Surrogate-model predictions

* α-Al2O3, C on the O sublattice and one Li atom in place of a host Al atom on neighbouring sites: estimated HSE06 E_B (neutral) 5.65 eV
* 4H-SiC, first-neighbour pair formed by As occupying one C site and W at a site normally held by C: ML-estimated HSE06 fixed-charge binding energy (q = +3) -0.78 eV
* β-Ga2O3, Hf on Ga's site next to I on O's site: ML-HSE06 neutral binding energy -0.72 eV
* wurtzite GaN, F on N's site next to interstitial Be: ML-predicted HSE06 binding energy in the neutral charge state 1.22 eV
* monoclinic ZrO2 (P21/c), nearest-neighbor pair of As replacing a Zr atom and Al substituting for Zr: ML-predicted HSE06 binding energy (Fermi level at the host's own trapped hole's level) 0.42 eV
* monoclinic HfO2 (P21/c), La substituting for Hf next to interstitial Fe: ML-estimated HSE06 binding energy (positive if they attract) (La_Hf(-1) + Fe_i(+4) → La_Hf–Fe_i(+3)) 1.3 eV